Machine-learning estimates, not calculations

1. Sc(0001)/anti-anatase-type Mo₂N(100): ML-estimated r2SCAN+rVV10 (remark: this method has passed no lab check, and failed one on pairs that react) work of interfacial separation per unit area 3.89 J m-2
2. Fm-3m ThP(100) on I41/amd HfSiO4(110): ML-estimated r2SCAN+rVV10 (remark: this method failed a lab check: work of separation) interface separation energy 0.85 J m-2
3. SmSI(0001) covered by KPrTe₂(0001): ML-estimated r2SCAN+rVV10 interface separation energy 0.38 J m-2
4. P63/mmc Nb2GaC(0001) on P-3m1 ZrTe2(0001): ML-estimated r2SCAN+rVV10 interface separation energy 1.98 J m-2
5. CaWO₄(001) covered by Ni₂In₃(0001): ML-estimated r2SCAN+rVV10 (remark: this method failed a lab check: work of separation) interface separation energy 0.45 J m-2
6. SrPo(100) covered by Na₂PtO₂(010): ML-estimated r2SCAN+rVV10 interface separation energy 0.75 J m-2
7. ZrOS(110) covered by BaZrO₃(110): ML-estimated r2SCAN+rVV10 interface separation energy 1.68 J m-2
8. AlN(10-10) covered by FeNi(100): ML-estimated r2SCAN+rVV10 (remark: this method failed a lab check: work of separation) interface separation energy 2.18 J m-2
9. BaMg₂As₂(0001) covered by CoAl(110): ML-estimated r2SCAN+rVV10 (remark: this method failed a lab check: work of separation) interface separation energy 1.48 J m-2
10. NbP(103) covered by Sb(0001): ML-estimated r2SCAN+rVV10 interface separation energy 0.87 J m-2
11. P63/mmc AuSn(0001) on R-3c Ga2O3(0001): ML-estimated r2SCAN+rVV10 (remark: this method failed a lab check: work of separation) interface separation energy 1.05 J m-2
12. SrZnF₄(001) covered by Ir₃Si(110): ML-estimated r2SCAN+rVV10 (remark: this method failed a lab check: work of separation) interface separation energy 0.93 J m-2
13. Re(0001) covered by YbSi₂(11-20): ML-estimated r2SCAN+rVV10 interface separation energy 3.45 J m-2
14. Be(0001)/MnP-type PdSi(111): ML-estimated r2SCAN+rVV10 (remark: this method has passed no lab check, and failed one on pairs that react) work of interfacial separation per unit area 2.34 J m-2
15. Fm-3m NdSe(100) on Fm-3m PbS(100): ML-estimated r2SCAN+rVV10 (remark: this method failed a lab check: work of separation) interface separation energy 1.08 J m-2
16. Ta₂Si(101) covered by CoB(110): ML-estimated r2SCAN+rVV10 interface separation energy 5.21 J m-2
17. cubic La₂O₃(110) covered by KZnF₃(110): ML-estimated r2SCAN+rVV10 interface separation energy 0.85 J m-2
18. LaPb₃(110) covered by Ag(100): ML-estimated r2SCAN+rVV10 interface separation energy 1.44 J m-2
19. RuAl(110) covered by ThRh₃(100): ML-estimated r2SCAN+rVV10 interface separation energy 4.58 J m-2
20. SrCl₂(111) covered by BaAg₅(0001): ML-estimated r2SCAN+rVV10 (remark: this method failed a lab check: work of separation) interface separation energy 0.34 J m-2
21. Rb₂PtCl₆(110) covered by ZrTe₃(10-1): ML-estimated r2SCAN+rVV10 (remark: this method failed a lab check: work of separation) interface separation energy 0.22 J m-2
22. P63/mmc Ta2GaC(0001) on P63/mmc WSe2(0001): ML-estimated r2SCAN+rVV10 (remark: this method failed a lab check: work of separation) interface separation energy 1.19 J m-2
23. Pd₄Se(110) covered by MoP₂(111): ML-estimated r2SCAN+rVV10 interface separation energy 3.07 J m-2
24. ScSb(100) covered by SrTl(111): ML-estimated r2SCAN+rVV10 interface separation energy 1.07 J m-2
25. TlInS₂(0001) covered by Si(111): ML-estimated r2SCAN+rVV10 interface separation energy 0.77 J m-2
26. Be(0001)/ZrO₂(110) (polar orthorhombic hafnia type): ML-estimated r2SCAN+rVV10 (remark: this method failed a lab check: a work of adhesion's change between two substrates) work of interfacial separation per unit area 1.58 J m-2
27. Pm-3m NdCd(111) on Pm-3m LuPd(110): ML-estimated r2SCAN+rVV10 interface separation energy 2.05 J m-2
28. GaAs(110) covered by Mo₃Ga(110): ML-estimated r2SCAN+rVV10 (remark: this method failed a lab check: work of separation) interface separation energy 2.66 J m-2
29. hexagonal GaN(11-20) covered by Ag₂O₃(010): ML-estimated r2SCAN+rVV10 interface separation energy 2.73 J m-2
30. CuInS₂(103) covered by TaO₂(100): ML-estimated r2SCAN+rVV10 (remark: this method failed a lab check: work of separation) interface separation energy 1.09 J m-2
31. P-3m1 ZrSe2(0001) on I41/amd TiO2(112): ML-estimated r2SCAN+rVV10 interface separation energy 0.2 J m-2
32. Pm-3n Nb3Pt(111) on Fm-3m LuS(100): ML-estimated r2SCAN+rVV10 interface separation energy 2.58 J m-2